# Values estimated by a neural network for real and hypothetical materials (not first-principles results)

InCuAg₈Pd₈ (P-62m, hexagonal) by ML-r²SCAN → imaginary dielectric function ε_2 (interband only) at 3 eV 9.1